Estimated by a model fitted to DFT

When interstitial As diffusion in Al2O3 (C2/m) (θ-phase, charge +3) is calculated with estimated r2SCAN, the activation energy for migration is 1.09 eV.
When Nb_Si–V_Si pair [0] in SiC (P63mc) (4H) is calculated with ML-predicted r2SCAN, the long-range migration barrier is 5.1 eV.
When interstitial Zn in charge state +2 in AlAs (zinc-blende) is calculated with ML-r2SCAN, the diffusion barrier is 0.53 eV.
When vacancy-mediated Pd_C (V_C partner) [-2] in C (diamond-cubic) is calculated with estimated r2SCAN, the diffusion barrier is 7.93 eV.
We ran ML-estimated HSE06 on Cr_int with charge 0 in cubic BN and found that its long-range migration barrier is 2.2 eV.
We ran ML-r2SCAN on substitutional Si on the C sublattice diffusing with a C vacancy in rock-salt TaC and found that its activation energy for migration is 4.03 eV.
When Hf on Cd moving with a neighbouring V_Cd [-2] in CdTe (zinc-blende) is calculated with estimated r2SCAN, the migration barrier is 1.39 eV.
When the +1 state of W atom at an interstitial site in ZnS (F-43m) (zinc-blende) is calculated with estimated r2SCAN, the rate-limiting migration barrier is 0.8 eV.
When Zr atom at an interstitial site in the +4 charge state in YF3 (Pnma) (orthorhombic) is calculated with surrogate HSE06, the kinetic barrier to long-range diffusion is 2.39 eV.
When diffusion of interstitial vanadium in zinc telluride (doubly positive) is calculated with ML-DFT-HSE06, the migration barrier is 1.34 eV.
We ran ML-estimated r2SCAN on diffusing C interstitials in the +2 charge state in rock-salt MgO and found that its diffusion barrier is 2.08 eV.
When Fe migration by the interstitial mechanism in TiO2 (P42/mnm) (rutile, charge +4) is calculated with surrogate HSE06, the migration energy is 1.42 eV.